Values estimated by a neural network for materials that may not exist (not calculations)

* La0.5Bi0.5ScO3/SrZr0.5Sn0.5O3 on BaHf0.25Ti0.75O3(001): an ML model of a dielectric-dependent hybrid+SOC (remark: this method failed a lab check) conduction-band edge of SrZr0.5Sn0.5O3 above that of La0.5Bi0.5ScO3 1.55 eV
* Sr in Mo at 600 K: ML-r2SCAN grain boundary segregation free energy -2.24 eV